Ga7Ge2 [No. 42] / ML-r2SCAN / shear modulus μ: 17.0 GPa
Sr2Au6ZnBi [No. 65] / ML-r2SCAN / intraband plasma frequency: 4.12 eV
TiAlCo2Ni7Pt [No. 123] / ML-r2SCAN / estimated bandgap: 0.00 eV
Ga28Ge15Te36Se21 glass / an ML model of a learned potential / density (d): 4.95 g/cc
Na2Li2TcO4 [C2/m], (100) surface, from the bulk band edges / ML-r2SCAN+U / ionization potential: 2.62 eV
Co2Pt2O7 [No. 227] / ML-r2SCAN+U / intraband plasma frequency: 1.68 eV
CdS(0001) covered by ZrMo2 / ML-r2SCAN with HSE06 band edges (remark: this method failed a lab check) / electron barrier height: -0.27 eV
Sr13Mn9Cu2O34 [No. 146] / ML-r2SCAN+U / estimated bandgap: 1.07 eV
crystalline Ni3Ta on amorphous ZrO2 / ML-r2SCAN (remark: a learned potential made the glass) / unrelaxed work of separation: 3.19 J m-2
Hf16Al6Zn7Cu4Au2 [No. 194] / ML-r2SCAN / estimated bandgap: 0.00 eV
(111)-oriented Mg4AlS3 surface [No. 221] / ML-PBEsol / surface energy γ: 0.41 J m-2
LaAl0.75Sc0.25O3/LaAlO3 on BiGaO3(001) / an ML model of a dielectric-dependent hybrid + SOC (remark: this method failed a lab check) / band offset CBM(LaAlO3) − CBM(LaAl0.75Sc0.25O3): -0.46 eV
Li3Ti2Tl3RuO12 [P-1] / ML-r2SCAN / static k value: 43.6
RuRhAlSi [No. 216] / ML-r2SCAN / heat of formation: -0.85 eV per atom
P21/c La2Si2O7(011) on Fm-3m PbSe(100) / ML-r2SCAN+rVV10 (remark: this method failed a lab check) / work per unit area to separate the interface into two free surfaces: 0.61 J m-2
TiAl(101) on SrO-ended SrTiO3(001) (cubic perovskite structure) / ML-r2SCAN+rVV10 with HSE06 band edges / electron barrier height: 0.04 eV